# Neural-network predictions (not simulated directly)

ML-r2SCAN0 run on Ba₃₅FeO₃₆ (barium iron oxide) (space group C2/c) finished: low-frequency dielectric constant = 27.7
ML-r2SCAN with HSE06's shift run on non-crystalline Sr₂₈.₅Si₁₅.₄O₅₀N₆.₂ (remark: a learned potential made the glass; this method failed a lab check) finished: estimated Tauc band gap = 4.35 eV
ML-r2SCAN+rVV10 run on tungsten (110)/ML arsenene junction finished: unrelaxed W_sep = 2.21 J/m2
ML-r2SCAN run on Na₄TiTe₄ (sodium titanium telluride) (space group I4̄2m), calculated at 300 K finished: κ_L (isotopically pure) = 0.55 W/(m K)